Surrogate-model predictions

* ZnO(112̄0) [P6₃mc] deposited on SrWO₄(001) [I4₁/a]: estimated r2SCAN+rVV10 work of separation 1.28 J m-2
* Ta₂B(211) [I4/mcm] deposited on Os(0001) [P6₃/mmc]: estimated r2SCAN+rVV10 work of separation 5.93 J m-2
* P63/mmc Sr(10-10) on P63/mmc Ru(0001): estimated r2SCAN+rVV10 work of separation 2.44 J m-2
* In(001) [I4/mmm] deposited on Rh₂O₃(100) [Pbcn]: estimated r2SCAN+rVV10 (remark: this method failed a lab check: work of separation) work of separation 2.06 J m-2
* TaN(101̄1) [P6̄2m] deposited on Ra(110) [Im3̄m]: estimated r2SCAN+rVV10 work of separation 1.39 J m-2
* Pm-3m TaIr3(110) on P4/mbm Nb3B2(110): estimated r2SCAN+rVV10 work of separation 5.41 J m-2
* Pt₂Si₃(0001) [P6₃/mmc] deposited on Cu₂GeTe₃(010) [Imm2]: estimated r2SCAN+rVV10 work of separation 1.07 J m-2
* Na₂Se(110) [Fm3̄m] deposited on CaIr₂P₂(101̄0) [P3₂21]: estimated r2SCAN+rVV10 work of separation 1 J m-2
* MoO₂(101̄) [P2₁/c] deposited on SnNb₂O₆(100) [C2/c]: estimated r2SCAN+rVV10 (remark: this method failed a lab check: work of separation) work of separation 0.53 J m-2
* Ta₅Si₃(110) [I4/mcm] deposited on TlBr(110) [Pm3̄m]: estimated r2SCAN+rVV10 (remark: this method failed a lab check: work of separation) work of separation 1.45 J m-2
* ThNi₂(101̄1) [P6/mmm] deposited on Hf₃AlN(021) [Cmcm]: estimated r2SCAN+rVV10 work of separation 3.47 J m-2
* Immm Nb3B4(001) on I-4 InPS4(100): estimated r2SCAN+rVV10 (remark: this method failed a lab check: work of separation) work of separation 2.05 J m-2
* SrRuO₃(100) [Pnma] deposited on GaAs(110) [F4̄3m]: estimated r2SCAN+rVV10 (remark: this method failed a lab check: work of separation) work of separation 1.59 J m-2
* SrHg(100) [Pm3̄m] deposited on VFeSb(110) [F4̄3m]: estimated r2SCAN+rVV10 (remark: this method failed a lab check: work of separation) work of separation 2.09 J m-2
* Fm-3m Ir2P(100) on Cmcm Sr2Ta2O7(010): estimated r2SCAN+rVV10 (remark: this method failed a lab check: work of separation) work of separation 0.96 J m-2
* Pd(111) [Fm3̄m] deposited on CoGe₂(111) [Cmce]: estimated r2SCAN+rVV10 work of separation 3.29 J m-2
* Tl(0001)/LiGaO₂(100) (β-NaFeO2 structure): estimated r2SCAN+rVV10 (remark: this method failed a lab check: a work of adhesion's change between two substrates) work of separation 0.95 J m-2
* PrCd(111) [Pm3̄m] deposited on LaMg₃(111) [Fm3̄m]: estimated r2SCAN+rVV10 work of separation 2.21 J m-2
* Cu₃Al(100) [Pmmn] deposited on Ti₂N(111) [P4₂/mnm]: estimated r2SCAN+rVV10 work of separation 3.3 J m-2
* Ta₅Ge₃(110) [I4/mcm] deposited on CuMnAs(100) [P4/nmm]: estimated r2SCAN+rVV10 work of separation 3.08 J m-2
* R3m NiS(10-11) on Cmce P(010): estimated r2SCAN+rVV10 (remark: this method failed a lab check: work of separation) work of separation 0.47 J m-2
* Ti(0001) [P6₃/mmc] deposited on AlP(111)B [F4̄3m]: estimated r2SCAN+rVV10 (remark: this method failed a lab check: work of separation) work of separation 3.7 J m-2
* Y₂C(0001) [R3̄m] deposited on GeSb₂Te₄(0001) [R3̄m]: estimated r2SCAN+rVV10 (remark: this method failed a lab check: work of separation) work of separation 1.97 J m-2
* TiTc(100) [Pm3̄m] deposited on Ta₃B₂(110) [P4/mbm]: estimated r2SCAN+rVV10 work of separation 5.57 J m-2